Estimates, from a fitted model

For each compound: ML-estimated cell parameter a [nm]; ML-estimated total thermal conductivity [W m⁻¹ K⁻¹]; ML-estimated formation enthalpy [eV per atom]; ML-estimated melting temperature [K]; ML-estimated Debye temperature [kelvins]
GdOs3.96Ga7.68Al0.32 (I4/mmm), 0.775 7.7 -0.36 1629 320
Nb₂P₀.₁₂As₀.₈₈C (No. 194), 0.3301 27.6 -0.76 2514 529
La2Pt2O (P4/mbm), 0.769 13.7 -1.90 1912 212
Fe₆TeO₁₂ (No. 148), 0.659 7.3 -1.61 1618 567
PPdZr₄ (No. 216), 0.835 5.4 -0.85 1850 291
Ga₃S₄ (No. 227), 0.980 4.29 -0.88 1197 300
Sr₂Ca₃Si₃H₂O₁₂ (No. 86), 0.917 1.64 -3.10 1653 502
Ca3Al7Au2 (R-3m), 0.5879 33.1 -0.51 1348 360